Approximate values from a learned model for materials that may not exist:

| formula | space group | case | theory | result |
|---|---|---|---|---|
| YbTmSc2Mn2S4 | P-3m1 | - | ML-r2SCAN meta-GGA | plasma frequency 1.81 eV |
| Mg3Zn3Se2S3O | R3m | (11-20) surface plane, from the bulk band edges | ML-HSE06 hybrid DFT | ionization potential 6.11 eV |